Estimated by a model fitted to DFT

We ran estimated r2SCAN on the Mn interstitial in charge state +3 in SiC (3C) and found that its migration barrier is 3.19 eV. When a complex of substitutional Li on the Hf sublattice and W replacing a Hf atom in monoclinic HfO2 is calculated with surrogate HSE06, the binding energy with pair and constituents neutral is 4.53 eV. We ran ML-predicted r2SCAN on P_i in charge state +3 in Al2O3 (R-3c) (corundum) and found that its energy barrier for diffusion (excluding formation) is 2.9 eV. When the Fe-on-Al substitution next to Ni on the Al sublattice in wurtzite AlN (P63mc) is calculated with ML-estimated HSE06, the charge-conserving binding energy for Fe_Al(0) + Ni_Al(0) → Fe_Al–Ni_Al(0) is 0.23 eV.